Machine-learning estimates (not calculations):

When the HfAl₃/AlN(0001) interface is calculated with ML-r2SCAN with HSE06 band edges (remark: this method failed a lab check), the n-type SBH is 2.61 eV.
We ran ML-r2SCAN+rVV10 on tetragonal WSi₂(001) on top of scheelite-type CaWO₄(101) (remark: this method failed a lab check) and found that its work of interfacial separation is 0.80 J m⁻².
We ran ML-r2SCAN+rVV10 on cubic NiAl(110) on top of trigonal Co₂AlSi₂(11-20) (remark: this method failed a lab check) and found that its work of interfacial separation is 3.28 J m⁻².
We ran ML-r2SCAN+rVV10 on Rb₂Al₂Sb₃ (space group Pbca) (temperature: 300) and found that its average lattice thermal conductivity κ_L at 300 K without isotope scattering (Boltzmann transport equation, r2SCAN) is 0.74 W/(m K).